crystal & space group & method & E$_{form}$ [eV per atom] \\
\hline
Ca3Ga2As4 & Pnnm & ML-r²SCAN+rVV10 & -1.04 \\
HfPtRhIr & Pmmm, orthorhombic & ML-r2SCAN meta-GGA & -0.94 \\